Estimated by a model fitted to DFT

* cubic CoSi(100)/cubic MgSe(100) stack: ML-predicted r²SCAN+rVV10 (remark: this method failed a lab check: work of separation) work of separation 0.88 J/m²